Surrogate-model predictions

TiGe2(111) on a RuAl(110) substrate by ML-predicted r2SCAN+rVV10 → work of separation W_sep 3.25 J/m2
PaAs2(001) on a Cu2CdGeSe4(001) substrate by ML-predicted r2SCAN+rVV10 (remark: this method failed a lab check: work of separation) → work of separation W_sep 1.17 J/m2